Estimates for ideal, clean interfaces

{"compound": "TiAl(101) on PbF2(111) (fluorite structure)", "method": "ML-estimated r2SCAN+rVV10", "remark": "this method failed a lab check: a work of adhesion's change between two substrates", "work of separation [J m⁻²]": 1.32}
{"compound": "Y5Si3(10-10)/CuAl(11-2) interface", "method": "ML-estimated r2SCAN+rVV10", "work of separation [J m⁻²]": 2.95}
{"compound": "I-42d SiO2(001) on Pnma SrGd2O4(001)", "method": "ML-estimated r2SCAN+rVV10", "work of separation [J m⁻²]": 2.1}
{"compound": "V3Sn(111)/Sc5Si3(0001) interface", "method": "ML-estimated r2SCAN+rVV10", "work of separation [J m⁻²]": 3.18}
{"compound": "SrCuAs(10-10)/As2Se3(010) interface", "method": "ML-estimated r2SCAN+rVV10", "work of separation [J m⁻²]": 0.65}
{"compound": "Pb(001) on HfO2(210) (polar orthorhombic hafnia structure)", "method": "ML-estimated r2SCAN+rVV10", "remark": "this method failed a lab check: a work of adhesion's change between two substrates", "work of separation [J m⁻²]": 0.63}
{"compound": "SrSe(100)/TiO2(100) (P42/mnm) interface", "method": "ML-estimated r2SCAN+rVV10", "work of separation [J m⁻²]": 0.72}
{"compound": "PtIn2(111)/BeSiN2(010) interface", "method": "ML-estimated r2SCAN+rVV10", "remark": "this method failed a lab check: work of separation", "work of separation [J m⁻²]": 1.08}